# ML estimates for possibly hypothetical materials

[ML-r2SCAN+rVV10] melt-quenched amorphous Ti0.56Zn0.24Si0.2O1.76 (remark: a learned potential made the glass): formation energy = -2.91 eV/atom
[ML-r2SCAN meta-GGA] NaInTe2 (space group No. 4): electronic permittivity by r2SCAN = 6.68